Estimated by a model fitted to DFT

[ML-predicted HSE06] monoclinic HfO2, O on the Hf sublattice paired with a single La atom replacing Hf at nearest-neighbour distance (remark: shallow levels aren't counted): location of ε(-4/-5) above the valence band edge = 4.76 eV